Estimates, from a fitted model

Each compound, then its ML-estimated Debye temperature [K]
Sm2CrO5 415
LiBiI₄O₁₂ 231
Al₃AgAs₂Se₂ 286
Sr₄Ti₃Al₂O₁₃ 593
Pr(Bi₃Ru)₄ 167
YbLa₂Ge₂ 223
Ce₀.₅₈Y₀.₄₂ 153
Ru₂Sc₀.₀₄Mn₀.₉₆Si 483
Mn₀.₀₈Ir₀.₉₂ 393
KErSiS₄ 245
ordered Br₀.₅Cl₀.₅O₂ 190
Tb₀.₉₆Dy₀.₀₄GaO₃ 508
MgZn₂As₁.₈P₀.₂ 298
Mn₂.₆₆Rh₄.₈Ga₀.₂B₂ 363
Mo₃.₉₈Ti₁.₀₂Si₃ 554
MgTi(OSb)2 333